C13H5Br4N2S (P-1, triclinic) | ML-r²SCAN+rVV10 shifted to the HSE06 gap | refractive index at long wavelengths: 2.06
Na2LiAsO4 (Cmc2_1, orthorhombic) | ML-r²SCAN shifted to the HSE06 gap | refractive index at long wavelengths: 1.581
Si14H24Ag2F4O4S4 (P-1, triclinic) | ML-r²SCAN+rVV10 shifted to the HSE06 gap | refractive index at long wavelengths: 1.80
ScBi2O4I (P4/mmm, tetragonal) | ML-r²SCAN shifted to the HSE06 gap | refractive index at long wavelengths: 2.48
Tl3SbO4 (P6_3, hexagonal) | ML-r²SCAN shifted to the HSE06 gap | refractive index at long wavelengths: 2.19
Ag(AsF6)F (Imma) | ML-r²SCAN shifted to the HSE06 gap | refractive index at long wavelengths: 1.60
CuMoPdF10 (P212121) | ML-r²SCAN shifted to the HSE06 gap | refractive index at long wavelengths: 1.71
LaBr2F (R3m, rhombohedral) | ML-r²SCAN shifted to the HSE06 gap + SOC | refractive index at long wavelengths: 1.87
LaInF7 (P21/c) | ML-r²SCAN+U shifted to the HSE06 gap | refractive index at long wavelengths: 1.512
KYTeS (R-3m, rhombohedral) | ML-r²SCAN shifted to the HSE06 gap + SOC | refractive index at long wavelengths: 2.31
Ca2Sc3SO9 (P1) | ML-r²SCAN+U shifted to the HSE06 gap | refractive index at long wavelengths: 1.93
LiBiMgO4 (Imma, orthorhombic) | ML-r²SCAN shifted to the HSE06 gap | refractive index at long wavelengths: 1.95
Y6NiTi2S14 (P3) | ML-r²SCAN shifted to the HSE06 gap | refractive index at long wavelengths: 2.76
LiNaHg2Br6 (R-3, rhombohedral) | ML-r²SCAN+rVV10 shifted to the HSE06 gap | refractive index at long wavelengths: 1.98
Ba3LaNp2O9 (P-3m1, trigonal) | ML-r²SCAN shifted to the HSE06 gap | refractive index at long wavelengths: 2.05
double perovskite La2MgMnO6 | ML-r²SCAN+U shifted to the HSE06 gap | refractive index at long wavelengths: 2.19
TlCaAlF6 (Imma, orthorhombic) | ML-r²SCAN+U shifted to the HSE06 gap | refractive index at long wavelengths: 1.539
RbNa2Mn3(P2O7)2Cl (C2/c, monoclinic) | ML-r²SCAN+U shifted to the HSE06 gap | refractive index at long wavelengths: 1.62
PbNpInCl6 (P-31c, trigonal) | ML-r²SCAN+rVV10 shifted to the HSE06 gap | refractive index at long wavelengths: 1.85
AlRhAu2F12 (R-3, rhombohedral) | ML-r²SCAN shifted to the HSE06 gap | refractive index at long wavelengths: 1.92
Hg6Ge2O7 (C2/m, monoclinic) | ML-r²SCAN shifted to the HSE06 gap | refractive index at long wavelengths: 2.36
TlGaI4 (Pnma) | ML-r²SCAN+rVV10 shifted to the HSE06 gap | refractive index at long wavelengths: 2.17
TlAgPdF6 (P312, trigonal) | ML-r²SCAN shifted to the HSE06 gap | refractive index at long wavelengths: 1.87
Nd3Si3AgGeS11 (P-1, triclinic) | ML-r²SCAN+rVV10 shifted to the HSE06 gap | refractive index at long wavelengths: 2.50